Estimates for ideal, clean interfaces

Formula, Method, Ideal work of separation [J/m²]
cubic LaMg2(111) covered by hexagonal Ti(0001), estimated r2SCAN+rVV10, 2.55